Estimated by a model fitted to DFT

[estimated r2SCAN+rVV10] P-3m1 MgCl2(0001) on C2/m HgCdO2(100): work of interfacial separation = 0.31 J m⁻²
[estimated r2SCAN+rVV10] Mg2Sn(111) (Fm-3m) on a TlBiS2(0001) (R-3m) substrate: work of interfacial separation = 0.33 J m⁻²
[estimated r2SCAN+rVV10] DyH2(111) (Fm-3m) on a Pt2Si(100) (I4/mmm) substrate: work of interfacial separation = 2.65 J m⁻²
[estimated r2SCAN+rVV10] YH2(110) (Fm-3m) on a GeS(001) (Pnma) substrate (remark: this method failed a lab check: work of separation): work of interfacial separation = 1.59 J m⁻²
[estimated r2SCAN+rVV10] RuO2(110) (P4_2/mnm) on a Ba2ZrO4(110) (I4/mmm) substrate (remark: this method failed a lab check: work of separation): work of interfacial separation = 1.38 J m⁻²
[estimated r2SCAN+rVV10] P63/m Nb3Te4(10-10) on R3c BiAlO3(11-20) (remark: this method failed a lab check: work of separation): work of interfacial separation = 1.59 J m⁻²
[estimated r2SCAN+rVV10] Pm-3m MgAu(100) on Fm-3m PtIn2(111): work of interfacial separation = 1.7 J m⁻²
[estimated r2SCAN+rVV10] PbTi3O7(001) (P2_1/m) on a Li3P(0001) (P6_3/mmc) substrate: work of interfacial separation = 1.1 J m⁻²